CdSbO2Cl (P21/m) by ML-r²SCANh -> static permittivity 13.7
Li<sub>3</sub>HgZn<sub>2</sub>In<sub>3</sub>S<sub>9</sub> (Cm) by ML-r²SCAN+rVV10, with PBEsol+U's ε∞ -> static permittivity 10.2
KP (Cmcm) by ML-DFT-r2SCAN -> static permittivity 9.1
Tl3Ca2NpSe6 (C2/m) by ML-r²SCANh -> static permittivity 21.5